Values estimated by a neural network (not calculations):

Rb$_3$Tl$_5$Fe$_3$W$_2$Br$_{24}$ (space group #2) | ML-r2SCAN+U+rVV10 shifted to the HSE06 gap | birefringence at a wavelength of 589 nm: 0.18
NiPdWO6 (space group P312) | ML-r²SCAN | m$_e$* (∥ ab): 2.1 mₑ